Machine-learning estimates, not calculations

{"formula": "hexagonal YCu5 (0001) on a trigonal BaMg2As2 (0001) substrate", "xc": "estimated r2SCAN+rVV10", "remark": "this method failed a lab check: work of separation", "work of separation per unit area [J m⁻²]": 1.48}
{"formula": "cubic ZrRh3 (111) on a hexagonal LaCu2 (0001) substrate", "xc": "estimated r2SCAN+rVV10", "work of separation per unit area [J m⁻²]": 3.45}
{"formula": "cubic Pd3Sn (110) on a monoclinic MoO2 (010) substrate", "xc": "estimated r2SCAN+rVV10", "work of separation per unit area [J m⁻²]": 1.27}
{"formula": "Fm-3m Ag(111) on I41/a CaMoO4(101)", "xc": "estimated r2SCAN+rVV10", "remark": "this method failed a lab check: work of separation", "work of separation per unit area [J m⁻²]": 0.57}